Crystal	Space group	Method	Remark	Result
Zn(0001)/1L α-In2Se3 (octahedral In down) contact	-	ML-r2SCAN+rVV10 with HSE06 band edges	this method failed a lab check	barrier height ΦBn -0.52 eV
Mn12NbSe9O38	P-1	ML-r2SCAN+U	-	compression modulus 55 GPa